Estimated by a model fitted to DFT

estimated HSE06 predicts that a S atom occupying a Si site paired with a H_i interstitial in 4H-SiC (remark: shallow levels aren't counted) has a +3/+1 charge-state transition energy above the VBM of 0.55 eV.
estimated HSE06 predicts that Pd on the Si sublattice in the first coordination shell of C occupying one Si site in diamond cubic Si (remark: shallow levels aren't counted) has a 0/-1 level relative to the VBM of 0.95 eV.
surrogate HSE06 predicts that a complex of an Al atom occupying a Ga site and Sr substituting for Ga in wurtzite GaN (remark: shallow levels aren't counted) has a ε(0/-1) referenced to the valence band edge of 0.69 eV.
ML-HSE06 gives the N monovacancy and Ga occupying one B site on neighbouring sites in cubic BN (remark: shallow levels aren't counted) a E(0/-1) − E_VBM of 4.17 eV.
estimated HSE06 predicts that the Lu_Zr-Ta_Hf complex in HfZrO4 (space group Pc) (an ordered alloy) (remark: shallow levels aren't counted) has a transition level above valence band (-1/-2) of 5.23 eV.
estimated HSE06 gives Be substituting for Al and Be substituting for Al on neighbouring sites in α-Al2O3 (remark: shallow levels aren't counted) a ε(-1/-2) above the valence band maximum of 2.05 eV.
ML-estimated HSE06 gives a complex of Zr substituting for Cd and an interstitial Be atom at nearest-neighbour separation in zinc-blende CdTe (space group F-43m) (remark: shallow levels aren't counted) a +4/+2 thermodynamic level (from VBM) of 0.59 eV.
ML-estimated HSE06 gives a single K interstitial directly beside S substituting for O in monoclinic ZrO2 (space group P21/c) (remark: shallow levels aren't counted) a transition level above valence band (+7/+5) of 0.78 eV.
estimated HSE06 predicts that the Te-on-O substitution paired with the S-on-O substitution at nearest-neighbour distance in wurtzite BeO (space group P63mc) (remark: shallow levels aren't counted) has a ε(+2/+1) − E_V of 1.98 eV.
estimated HSE06 gives the Ag_Ga-As_O complex in crystalline InGaZnO4, with Ga and Zn ordered in rows (remark: shallow levels aren't counted) a +1/0 charge-state transition energy above the VBM of 2.22 eV.
surrogate HSE06 predicts that the Ag_Si substitutional defect and the F_i defect side by side in zinc-blende SiGe (an ordered alloy) (remark: shallow levels aren't counted) has a transition level above valence band (0/-1) of 0.48 eV.
ML-estimated HSE06 gives a nearest-neighbor pair of a C interstitial and Cl in place of one O atom in bixbyite In2O3 (remark: shallow levels aren't counted) a transition level above valence band (+5/+3) of 1.41 eV.
ML-estimated HSE06 gives the Y_Hf-V_Hf pair in hafnon, HfSiO4 (remark: shallow levels aren't counted) a thermodynamic charge transition level (0/-1) from the valence band of 1.22 eV.
ML-predicted HSE06 predicts that a single In atom replacing Y directly beside the Si-on-O substitution in cubic Y2O3 (space group Ia-3) (remark: shallow levels aren't counted) has a ε(-1/-2) − E_V of 3.87 eV.
ML-HSE06 predicts that a nearest-neighbor pair of interstitial nickel and arsenic at an indium site in cubic InP (space group F-43m) (remark: shallow levels aren't counted) has a transition level above valence band (+1/0) of 0.71 eV.
ML-estimated HSE06 predicts that substitutional Fe on the B sublattice next to N on the As site in cubic BAs (space group F-43m) (remark: shallow levels aren't counted) has a +1/-1 ionization level above the VBM of 0.58 eV.
surrogate HSE06 predicts that the nearest-neighbour pair of the Sr_Hf substitutional defect and a single Mn interstitial in monoclinic HfO2 (space group P21/c) (remark: shallow levels aren't counted) has a transition level above valence band (-2/-3) of 4.92 eV.
ML-predicted HSE06 predicts that the first-neighbour pair formed by In occupying one Zn site and a single Cr interstitial in wurtzite ZnO (space group P63mc) (remark: shallow levels aren't counted) has a (+2/+1) level measured from the valence band maximum of 1.73 eV.
ML-estimated HSE06 gives Ta on Ge's site next to interstitial H in rutile GeO2 (remark: shallow levels aren't counted) a transition level for +2/0 relative to the VBM of 3.56 eV.
ML-predicted HSE06 gives zirconium at a cerium site beside yttrium replacing a cerium atom in ceria (CeO2) (space group Fm-3m) (remark: shallow levels aren't counted) a location of ε(+1/0) above the valence band edge of 0.82 eV.
ML-HSE06 predicts that As occupying one O site immediately neighbouring substitutional Na on the Cu site in Cu2O (space group Pn-3m) (remark: shallow levels aren't counted) has a E(+1/0) − E_VBM of 0.53 eV.
estimated HSE06 predicts that the C_O-F_i complex in hexagonal La2O3 (remark: shallow levels aren't counted) has a transition level above valence band (+1/-1) of 3.23 eV.
ML-HSE06 gives the Ag_Ga-H_i complex in zinc-blende GaAs (remark: shallow levels aren't counted) a 0/-1 charge-state transition energy above the VBM of 0.2 eV.
ML-predicted HSE06 predicts that a complex of N at a F site and a Co atom at an interstitial site in fluorite CaF2 (remark: shallow levels aren't counted) has a transition level for +5/+3 relative to the VBM of 1.12 eV.